| Formula | Space group | Functional | Birefringence Δn at long wavelengths |
|---|---|---|---|
| C18H30N12NiO8S6 | P-1 | ML-r2SCAN+rVV10 shifted to the HSE06 gap | 0.37 |
| C12H8N2O4Pd | P21/c | ML-r2SCAN+rVV10 shifted to the HSE06 gap | 0.37 |